compound, symmetry, functional, ħω_p [eV]
ZnPdNb, P63/mmc, ML-r2SCAN, 5.35
Bi2In6Ba, P4/mmm, ML-r2SCAN+rVV10, 4.96
Ca5NbAg4AsRh, P-6, ML-r2SCAN, 2.43
LaPtCuAs2, I-4m2, ML-r2SCAN, 3.83